Estimated by a model fitted to DFT

1. cubic Mo3Ge(110) on top of cubic Cs2SnCl6(110): ML-estimated r2SCAN+rVV10 (remark: this method failed a lab check: work of separation) work of separation per unit area 1.4 J/m²
2. B27-TiB(101) on top of orthorhombic CaAg(111): ML-estimated r2SCAN+rVV10 work of separation per unit area 2.3 J/m²
3. I4/mmm TiGa3(001) on Pm-3m Ti3AlN(100): ML-estimated r2SCAN+rVV10 work of separation per unit area 2.9 J/m²
4. Cmcm TiSi2(010) on Pm-3m RuAl(111): ML-estimated r2SCAN+rVV10 work of separation per unit area 5.7 J/m²
5. trigonal MgBe2N2(10-11) on top of tetragonal Ba2PbO4(110): ML-estimated r2SCAN+rVV10 work of separation per unit area 1.1 J/m²
6. α-Ta(110) on top of orthorhombic Ag3PS4(100): ML-estimated r2SCAN+rVV10 (remark: this method failed a lab check: work of separation) work of separation per unit area 2.9 J/m²
7. AlB2-type YbSi2(10-11) on top of PbFCl-type NdOCl(001): ML-estimated r2SCAN+rVV10 (remark: this method failed a lab check: work of separation) work of separation per unit area 0.4 J/m²
8. tetragonal Ta2Se(001) on top of cubic HfN(100): ML-estimated r2SCAN+rVV10 work of separation per unit area 1.2 J/m²
9. C15 NdMg2(100) on top of fcc Rh(100): ML-estimated r2SCAN+rVV10 work of separation per unit area 4.1 J/m²
10. tetragonal TiAl3(101) on top of hexagonal GaS(0001): ML-estimated r2SCAN+rVV10 (remark: this method failed a lab check: work of separation) work of separation per unit area 0.6 J/m²
11. orthorhombic Ca2Si(001) on top of tetragonal BaMoO4(112): ML-estimated r2SCAN+rVV10 work of separation per unit area 1.1 J/m²
12. B20 PdGa(111) on top of cubic Mo3Ge(100): ML-estimated r2SCAN+rVV10 work of separation per unit area 3.7 J/m²
13. tetragonal CoPt(101) on top of pyrochlore Bi2Ir2O7(111): ML-estimated r2SCAN+rVV10 work of separation per unit area 2.2 J/m²
14. body-centered tetragonal In(101) on top of hexagonal Mg(10-11): ML-estimated r2SCAN+rVV10 work of separation per unit area 1.3 J/m²
15. delafossite PtCoO2(0001) on top of cubic YB6(111): ML-estimated r2SCAN+rVV10 work of separation per unit area 5.2 J/m²
16. trigonal MgBe2N2(0001) on top of 4H SiC(10-10): ML-estimated r2SCAN+rVV10 work of separation per unit area 2.8 J/m²
17. Ce(001)/CaF2(110): ML-estimated r2SCAN+rVV10 (remark: this method failed a lab check: a work of adhesion's change between two substrates) interface separation energy 0.8 J/m²
18. sodalite-type Ca4Al6O13(100) on top of δ-ZnCl2(010): ML-estimated r2SCAN+rVV10 work of separation per unit area 0.8 J/m²
19. face-centered cubic Ni(100) on top of PbFCl-type CaHBr(001): ML-estimated r2SCAN+rVV10 (remark: this method failed a lab check: work of separation) work of separation per unit area 0.4 J/m²
20. trigonal MgO2H2(0001) on top of rhombohedral La4Ti3O12(0001): ML-estimated r2SCAN+rVV10 work of separation per unit area 1.2 J/m²
21. cubic ZrN(100) on top of rhombohedral Y2C(10-14): ML-estimated r2SCAN+rVV10 work of separation per unit area 2 J/m²
22. R-3m KLaO2(0001) on Fm-3m SrF2(111): ML-estimated r2SCAN+rVV10 work of separation per unit area 0.2 J/m²
23. cubic Mo3Ge(110) on top of hexagonal Hf(0001): ML-estimated r2SCAN+rVV10 work of separation per unit area 4.5 J/m²
24. Hf(0001) on Ti-ended Ti2AlC(0001) (211 MAX structure): ML-estimated r2SCAN+rVV10 (remark: this method has passed no lab check, and failed one on pairs that react) interface separation energy 4.2 J/m²
25. orthorhombic Sr2Si(100) on top of orthorhombic MgTi2O5(110): ML-estimated r2SCAN+rVV10 work of separation per unit area 1.2 J/m²
26. cementite-type Cr3C(011) on top of MAX-phase V2GaC(0001): ML-estimated r2SCAN+rVV10 work of separation per unit area 5.6 J/m²
27. tetragonal Si3Ge(112) [diamond structure (110)] on top of rhombohedral RbDyO2(10-14): ML-estimated r2SCAN+rVV10 work of separation per unit area 1 J/m²
28. rhombohedral NaRhO2(0001) on top of rhombohedral LaAlO3(0001): ML-estimated r2SCAN+rVV10 work of separation per unit area 1.5 J/m²
29. Cmcm TiSi2(010) on Cmcm YGe(111): ML-estimated r2SCAN+rVV10 work of separation per unit area 2.5 J/m²
30. P-421c Pd4S(100) on P213 RhSi(111): ML-estimated r2SCAN+rVV10 work of separation per unit area 3.8 J/m²
31. α-NdB3O6(10-1) on top of cubic AlAs(100): ML-estimated r2SCAN+rVV10 work of separation per unit area 0.9 J/m²
32. R3m Sb2TeSe2(0001) on Fm-3m MgO(100): ML-estimated r2SCAN+rVV10 work of separation per unit area 0.3 J/m²